NiBe₄Si (space group No. 166) was studied in ML-r²SCAN, where its imaginary part of the dielectric constant due to interband transitions at 2 eV equals 11. Within ML-r2SCAN + SOC, Tl₂RuI₈ (space group No. 12) is found to have a valence-band spin splitting of 0.0 meV. Within ML-r2SCAN+rVV10 shifted to the HSE06 gap, Rb3Br2Cl (space group Immm) is found to have a refractive index extrapolated to infinite wavelength of 1.58. Within ML-r2SCAN+rVV10, Rb₂ThCl₄F₂ (space group No. 145) is found to have a stiffness coefficient c11 of 39 GPa. CrPd2Cu (space group P4/mmm) was studied in ML-r²SCAN, where its imaginary part of the dielectric constant due to interband transitions at 1 eV equals 40. WNb₂Pt₄ (space group No. 12) was studied in ML-r²SCAN, where its density of states at the Fermi level equals 0.60 per eV per atom. Within ML-r2SCAN+rVV10, C2/m BaBiO3(111) on I-42d ZnSnP2(100) is found to have a dipole potential step across the interface of -0.5 eV. CsNaLi2Se2 (space group P-1) was studied in ML-r2SCAN+rVV10, where its energy distance from the lowest conduction band to the next equals 0.7 eV. Within ML-r²SCAN, Sr₃Ni₈Ge (space group No. 21) is found to have an imaginary part of the dielectric constant due to interband transitions at 5 eV of 5.2. CuLa₂I₂ (space group No. 166) was studied in ML-r2SCAN+rVV10, where its mean atomic volume equals 35 A^3/atom. Ca2WO5 (space group C2) (at 300 K) was studied in ML-r²SCAN, where its median lifetime of heat-carrying phonons equals 10 ps. Within ML-r2SCAN+U, Na₂UF₆ (space group No. 164) is found to have an E-modulus of 65 GPa. Within ML-DD-RSH-CAM, antisite S on the Hg sublattice (S_Hg) in Ca₃Tl₄Hg₃Ge₂S₁₄ (space group No. 33) (remark: further charges may be stable) is found to have a charge-state transition level (+/0) under the CBM of 1.6 eV. sodium metavanadate (NaVO₃) (space group No. 8) was studied in an ML model of an independent-particle absorption spectrum (r2SCAN+rVV10, shifted to HSE06's gap), where its refractive index at 589 nm equals 2.1. Within ML-r2SCAN+U, Cs3Ba2Co3H6F10 (space group P63/mcm) is found to have an estimated V(∂Eg^dir/∂V) of 0.4 eV. CaAuZn₂Sn (space group No. 38) was studied in ML-r²SCAN, where its imaginary part of the dielectric constant due to interband transitions at 3 eV equals 12. AgAsO₃ (space group No. 15) was studied in ML-r²SCAN, where its zero-point energy (ZPE) equals 64 meV/atom. Within ML-r²SCAN, HfScCAs (space group No. 191) is found to have a mean atomic volume of 16 A^3/atom. Within ML-r²SCAN, Nb₂AuSn₂ (space group No. 127) is found to have an incompressibility K of 133 GPa. Within ML-r²SCAN, Ca3MgTi2 (space group P4/mmm) is found to have a stiffness coefficient c66 of 18 GPa. MgCdPt₆O₈ (space group No. 15) was studied in ML-r²SCAN, where its optical reflectivity R at 633 nm equals 38 %. Within ML-r²SCAN, KCoZrS₃ (space group No. 26) is found to have a m*_DOS,h of 5 m₀. Mn₂(PoO₃)Br₂ (space group No. 56) was studied in ML-r2SCAN+rVV10 shifted to the HSE06 gap, where its refractive index at 589 nm equals 2.2. Within ML-r²SCAN, a (1 3 1)-oriented surface of SrNiO₂ (space group No. 63) is found to have a filled surface-state position with respect to the VB maximum of 0.23 eV. Sr(HSeO3)2 (space group P-1) was studied in ML-r2SCAN+rVV10 and r2SCAN, where its IR intensity of the most intense mode equals 3001 km/mol. Within ML-r2SCAN+rVV10, Y₂SnSe₄ (space group No. 227) is found to have an estimated electronic band gap Eg with SOC included of 1.2 eV. Rb2NpF6 (space group P-3m1) was studied in ML-r2SCAN shifted to the HSE06 gap, where its estimated optical absorption onset relative to Eg equals 2.14 eV. Within ML-r2SCAN, against HSE06's band edges, substitutional Pt on the Cu site (Pt_Cu) in lanthanum copper oxysulfide (LaCuOS) (space group No. 129) is found to have a deepest defect level measured from the nearest band edge of 1.1 eV. C7H4OF2 (space group P21) was studied in ML-r2SCAN+rVV10, where its estimated bandgap volume deformation potential αV equals 1.3 eV. Within ML-r2SCAN shifted to the HSE06 gap, Ba₅Ge₂N₆ (space group No. 12) is found to have a direct contribution to the absorption coefficient at 589 nm of 0 per μm. Within ML-r²SCAN, YAuGe (space group No. 189) is found to have a C_abs/V of a small sphere in water (700–1350 nm) of 3.7 μm²/μm³. Na₄Al₃TlH₁₄ (space group No. 3) was studied in ML-HSE06, where its estimated electronic band gap Eg with SOC included equals 3.7 eV.